Surrogate-model predictions

{"formula": "monoclinic HfO2", "sg": "P21/c", "case": "Li on Hf's site next to interstitial O", "xc": "ML-estimated DFT-HSE06", "binding energy (positive if they attract) (Li_Hf(-3) + O_i(0) → Li_Hf–O_i(-3)) [eV]": 0.8}